Rough figures, taken from calculations and perturbed at random

## cubic BN, C at a site normally held by N in the first coordination shell of C at a site normally held by N
approximate HSE06 results
binding energy (positive if they attract) (C_N(-1) + C_N(-1) → C_N–C_N(-2)): -0.76 eV